{"formula": "K₆Li₄Ba₅Mg₅H₃₀", "sg": "P1", "xc": "ML-r²SCAN", "high-frequency dielectric constant ε∞ (r2SCAN)": 3.53}
{"formula": "As2P3O10", "sg": "Pbca", "xc": "ML-r2SCAN+U and HSE06", "high-frequency dielectric constant": 2.80}
{"formula": "RaZn₂(PO₄)₂", "sg": "P2₁/c", "xc": "ML-r²SCAN", "high-frequency dielectric constant": 2.65}
{"formula": "CaFe₄O₈", "sg": "C2/m", "xc": "ML-HSE06", "high-frequency dielectric constant": 5.09}
{"formula": "LaZnNiBiO₆", "sg": "P2₁/c", "xc": "ML-r2SCAN+U and HSE06", "high-frequency dielectric constant": 4.90}
{"formula": "Y₂Sc₂MnAsO₉", "sg": "R3", "xc": "ML-r2SCAN+U and HSE06", "high-frequency dielectric constant": 4.21}
{"formula": "BePtBr₆", "sg": "P-3", "xc": "ML-r²SCAN", "high-frequency dielectric constant ε∞ (r2SCAN)": 4.74}
{"formula": "Fr₅Ta₂Nb₃O₁₀F₁₀", "sg": "Cm", "xc": "ML-r²SCAN", "high-frequency dielectric constant": 3.34}
{"formula": "WAsS₂", "sg": "P3", "xc": "ML-r²SCAN", "high-frequency dielectric constant ε∞ (r2SCAN)": 10.0}
{"formula": "Sr₄CuO₅", "sg": "I-4", "xc": "ML-r²SCAN", "high-frequency dielectric constant": 4.18}
{"formula": "Cs₉Na₇Sn₇AuBr₄₇", "sg": "P2₁2₁2", "xc": "ML-r²SCAN", "high-frequency dielectric constant ε∞ (r2SCAN)": 3.40}
{"formula": "Ac₂AgAsO₂", "sg": "P6₃/mmc", "xc": "ML-r²SCAN", "high-frequency dielectric constant ε∞ (r2SCAN)": 8.8}